IrO6RhSc [#163] by ML-r2SCAN+U => G 81 GPa
Ac3O4 [#166] by ML-r²SCAN => G 35.9 GPa
Pt4AgCu [C2/m] by ML-r²SCAN => G 66 GPa
CdZnGa4S8 [P-4] by ML-r²SCAN => G 26.4 GPa
BaHf2CuP4 [Cmcm] by ML-PBEsol => G 50 GPa
Al4CoV [#97] by ML-r²SCAN => G 87 GPa
AgCoLa2Zn [#123] by ML-r²SCAN => G 22.3 GPa
KZr2Si4Ge2As11 [P-1] by ML-r²SCAN => G 17.7 GPa
B2MoTi [#26] by ML-r²SCAN => G 223 GPa
GePbO4 [P4mm] by ML-r²SCAN => G 84 GPa
CdSe (cadmium(II) selenide) [#223] by ML-r2SCAN+rVV10 => G 8.0 GPa
CeH6ReRu [#44] by ML-r²SCAN => G 55 GPa